Values estimated by a neural network for known or invented materials (not first-principles results).

When Se$_{0.73}$Sb$_{0.14}$Te$_{0.13}$ glass is calculated with ML-r2SCAN with HSE06's shift (remark: a learned potential made the glass; this method failed a lab check), the predicted band gap energy by the Tauc method is 1.02 eV.
When hafnium silicon oxynitride glass (Si/(Hf+Si) = 0.07, N/(N+O) = 0.48) is calculated with ML-r2SCAN with HSE06's shift (remark: a learned potential made the glass; this method failed a lab check), the predicted band gap energy by the Tauc method is 3.33 eV.
When amorphous Ge27Te43S30 is calculated with ML-r2SCAN with HSE06's shift (remark: a learned potential made the glass; this method failed a lab check), the predicted band gap energy by the Tauc method is 0.84 eV.
We ran ML-r2SCAN with HSE06's shift on B$_{0.43}$Al$_{0.29}$Si$_{0.28}$O$_{1.64}$ glass (remark: a learned potential made the glass; this method failed a lab check) and found that its predicted band gap energy by the Tauc method is 7.12 eV.
We ran ML-r2SCAN with HSE06's shift on Zr$_{0.79}$Al$_{0.15}$Si$_{0.06}$O$_{1.93}$ glass (remark: a learned potential made the glass; this method failed a lab check) and found that its predicted band gap energy by the Tauc method is 5.20 eV.
We ran ML-r2SCAN with HSE06's shift on In$_{0.51}$Se$_{0.46}$Ti$_{0.03}$ glass (remark: a learned potential made the glass; this method failed a lab check) and found that its predicted band gap energy by the Tauc method is 0.86 eV.
When Ti$_{0.66}$Ge$_{0.19}$Ta$_{0.15}$O$_{2.08}$ glass is calculated with ML-r2SCAN with HSE06's shift (remark: a learned potential made the glass; this method failed a lab check), the predicted band gap energy by the Tauc method is 4.19 eV.
When aluminum hafnium lanthanum oxynitride glass (Hf/(Al+Hf+La) = 0.22, La/(Al+Hf+La) = 0.21, N/(N+O) = 0.59) is calculated with ML-r2SCAN with HSE06's shift (remark: a learned potential made the glass; this method failed a lab check), the predicted band gap energy by the Tauc method is 3.65 eV.
We ran ML-r2SCAN with HSE06's shift on S$_{0.81}$Se$_{0.08}$Ge$_{0.07}$Te$_{0.04}$ glass (remark: a learned potential made the glass; this method failed a lab check) and found that its predicted band gap energy by the Tauc method is 2.04 eV.
We ran ML-r2SCAN with HSE06's shift on amorphous Si63Y25Zr12 oxynitride with 38% N (remark: a learned potential made the glass; this method failed a lab check) and found that its predicted band gap energy by the Tauc method is 4.04 eV.
We ran ML-r2SCAN with HSE06's shift on amorphous As45Te46S9 (remark: a learned potential made the glass; this method failed a lab check) and found that its predicted band gap energy by the Tauc method is 0.76 eV.
We ran ML-r2SCAN with HSE06's shift on amorphous As40Sb19Se41 (remark: a learned potential made the glass; this method failed a lab check) and found that its predicted band gap energy by the Tauc method is 1.10 eV.
When amorphous Hf44Lu38Ti18 oxide is calculated with ML-r2SCAN with HSE06's shift (remark: a learned potential made the glass; this method failed a lab check), the predicted band gap energy by the Tauc method is 4.40 eV.
When Ge$_{0.95}$Ta$_{0.05}$O$_{2.02}$ glass is calculated with ML-r2SCAN with HSE06's shift (remark: a learned potential made the glass; this method failed a lab check), the predicted band gap energy by the Tauc method is 4.98 eV.
We ran ML-r2SCAN with HSE06's shift on Si$_{0.36}$Sb$_{0.3}$Se$_{0.19}$Ge$_{0.15}$ glass (remark: a learned potential made the glass; this method failed a lab check) and found that its predicted band gap energy by the Tauc method is 0.59 eV.
We ran ML-r2SCAN with HSE06's shift on As$_{0.48}$Te$_{0.34}$Sb$_{0.11}$Hf$_{0.07}$ glass (remark: a learned potential made the glass; this method failed a lab check) and found that its predicted band gap energy by the Tauc method is 0.71 eV.
When Bi$_{0.36}$Sb$_{0.33}$Si$_{0.31}$ glass is calculated with ML-r2SCAN with HSE06's shift (remark: a learned potential made the glass; this method failed a lab check), the predicted band gap energy by the Tauc method is 0.47 eV.
We ran ML-r2SCAN with HSE06's shift on Ge$_{0.49}$Te$_{0.26}$Si$_{0.17}$Se$_{0.08}$ glass (remark: a learned potential made the glass; this method failed a lab check) and found that its predicted band gap energy by the Tauc method is 0.59 eV.
We ran ML-r2SCAN with HSE06's shift on amorphous Co91Mg9 oxide (remark: a learned potential made the glass; this method failed a lab check) and found that its predicted band gap energy by the Tauc method is 3.64 eV.
We ran ML-r2SCAN with HSE06's shift on amorphous Ta2O5-ZnO-K2O (molar ratio 47.6:41.3:11.1) (remark: a learned potential made the glass; this method failed a lab check) and found that its predicted band gap energy by the Tauc method is 4.72 eV.
We ran ML-r2SCAN with HSE06's shift on B$_{0.51}$Si$_{0.42}$P$_{0.07}$O$_{1.78}$ glass (remark: a learned potential made the glass; this method failed a lab check) and found that its predicted band gap energy by the Tauc method is 8.09 eV.
We ran ML-r2SCAN with HSE06's shift on amorphous P16Se39Te45 (remark: a learned potential made the glass; this method failed a lab check) and found that its predicted band gap energy by the Tauc method is 0.80 eV.
When aluminum lanthanum boron silicon oxynitride glass (La/(Al+La+B+Si) = 0.23, B/(Al+La+B+Si) = 0.16, Si/(Al+La+B+Si) = 0.13, N/(N+O) = 0.47) is calculated with ML-r2SCAN with HSE06's shift (remark: a learned potential made the glass; this method failed a lab check), the predicted band gap energy by the Tauc method is 4.34 eV.
We ran ML-r2SCAN with HSE06's shift on Si$_{0.65}$P$_{0.21}$B$_{0.14}$O$_{2.03}$ glass (remark: a learned potential made the glass; this method failed a lab check) and found that its predicted band gap energy by the Tauc method is 7.88 eV.